formula  method  n-type Schottky barrier height [eV]
Cd (0001)/ZrO2-terminated BaZrO₃ (001) (cubic perovskite type) interface  ML-r2SCAN+rVV10 with HSE06 band edges  1.56
Rh (001)/C (110) (diamond structure) interface  ML-r2SCAN+rVV10 with HSE06 band edges  4.10
CuPd (110)/NaTaO₃ (001) (orthorhombic perovskite type) interface  ML-r2SCAN+rVV10 with HSE06 band edges  0.56
Rh (111)/MgSiN₂ (100) (β-NaFeO2 type) interface  ML-r2SCAN+rVV10 with HSE06 band edges  3.46
Pt(111) on MgCO3(10−14) (calcite structure)  ML-r2SCAN+rVV10 with HSE06 band edges  3.73
Cu(111) on Li3PO4(110) (lithiophosphate structure)  ML-r2SCAN+rVV10 with HSE06 band edges  4.76
NiAl(110) on PbO(001) (litharge structure)  ML-r2SCAN+rVV10 with HSE06 band edges  0.83
Os (0001)/TiO₂ (101) (anatase structure) interface  ML-r2SCAN+rVV10 with HSE06 band edges  0.32
Na (110)/Li₃PO₄ (110) (lithiophosphate type) interface  ML-r2SCAN+rVV10 with HSE06 band edges  2.92
In(101) on Y2SiO5(−111) (X2 oxyorthosilicate structure)  ML-r2SCAN+rVV10 with HSE06 band edges  2.60
Ni(111) on SnO(001) (litharge structure)  ML-r2SCAN+rVV10 with HSE06 band edges  -0.21
RuAl (110)/In₂O₃ (110) (bixbyite structure) interface  ML-r2SCAN+rVV10 with HSE06 band edges  -0.36
Ag (111)/LiF (110) (rock salt type) interface  ML-r2SCAN+rVV10 with HSE06 band edges  6.13
Cu3Au(111) on MgWO4(−111) (wolframite structure)  ML-r2SCAN+rVV10 with HSE06 band edges  0.84
Pd (001)/C (111) (diamond structure) interface  ML-r2SCAN+rVV10 with HSE06 band edges  3.92
Mo (110)/Sr-terminated SrSnO₃ (010) (orthorhombic perovskite type) interface  ML-r2SCAN+rVV10 with HSE06 band edges  -0.13
Be (0001)/TiO₂ (001) (anatase structure) interface  ML-r2SCAN+rVV10 with HSE06 band edges  0.16
Cu₃Au (111)/Sr-terminated SrZrO₃ (010) (orthorhombic perovskite type) interface  ML-r2SCAN+rVV10 with HSE06 band edges  2.26
Pt3Sn(111) on PbO(001) (litharge structure)  ML-r2SCAN+rVV10 with HSE06 band edges  0.88
Hf(0001) on HfSiO4(101) (zircon structure)  ML-r2SCAN+rVV10 with HSE06 band edges  2.57
Cu(111) on Sr-ended SrZrO3(101) (orthorhombic perovskite structure)  ML-r2SCAN+rVV10 with HSE06 band edges  1.99
TiN (001)/CaSnO₃ (001) (orthorhombic perovskite type) interface  ML-r2SCAN+rVV10 with HSE06 band edges  0.24
Pd (111)/KBr (110) (rock salt type) interface  ML-r2SCAN+rVV10 with HSE06 band edges  2.54
TiN (001)/Li₃PO₄ (110) (lithiophosphate type) interface  ML-r2SCAN+rVV10 with HSE06 band edges  3.07